Q: What does ML-r²SCAN+rVV10 with HSE06 band edges give for LiC (112) (Immm) contacted by CoSn (0001) (P6/mmm) (remark: this method failed a lab check)?
A: The Schottky barrier height for electrons is 1.01 eV.

Q: What does ML-r²SCAN+rVV10 with HSE06 band edges give for Rb2Se (110) (Fm-3m) contacted by Sb (0001) (R-3m) (remark: this method failed a lab check)?
A: The Schottky barrier height for electrons is 1.19 eV.

Q: What does ML-r²SCAN+rVV10 with HSE06 band edges give for P63/mmc Co(0001) on R-3m CaGa2As2(10-14) (remark: this method failed a lab check)?
A: The Schottky barrier height for electrons is 0.71 eV.

Task: estimate the ML-r²SCAN+rVV10 with HSE06 band edges result for Im-3m Fe(100) on I4/mmm Ba2SnO4(001) (remark: this method failed a lab check).
Answer: Schottky barrier height for electrons 0.52 eV

Task: estimate the ML-r²SCAN+rVV10 with HSE06 band edges result for AgScO2 (01-12) (R-3m) contacted by ZrAl3 (001) (I4/mmm) (remark: this method failed a lab check).
Answer: Schottky barrier height for electrons 0.93 eV

Task: estimate the ML-r²SCAN+rVV10 with HSE06 band edges result for Fd-3m TiW(110) [bcc (110)] on I-42d MgSiAs2(101) (remark: this method failed a lab check).
Answer: Schottky barrier height for electrons 0.71 eV

Q: What does ML-r²SCAN+rVV10 with HSE06 band edges give for BaMg2P2 (10-11) (P-3m1) contacted by CoPt (100) (P4/mmm) (remark: this method failed a lab check)?
A: The Schottky barrier height for electrons is 0.38 eV.

Q: What does ML-r²SCAN+rVV10 with HSE06 band edges give for ThCl4 (101) (I4_1/amd) contacted by Ir (110) (Fm-3m) (remark: this method failed a lab check)?
A: The Schottky barrier height for electrons is 1.68 eV.